Estimates for ideal, clean interfaces

formula; method; remark; result
Pm-3m TiRu(110) on I-42d CdSnAs2(110); ML-estimated r2SCAN+rVV10; this method failed a lab check: work of separation; interface separation energy 2.59 J m⁻²
FeRh(110)/ThP(100) stack; ML-estimated r2SCAN+rVV10; -; interface separation energy 2.38 J m⁻²
Zr(0001) on BaWO4(101) (scheelite structure); ML-estimated r2SCAN+rVV10; this method failed a lab check: a work of adhesion's change between two substrates; work of interfacial separation per unit area 1.01 J m⁻²
Pm-3n V3Ge(100) on Fm-3m PrH2(110); ML-estimated r2SCAN+rVV10; -; interface separation energy 2.08 J m⁻²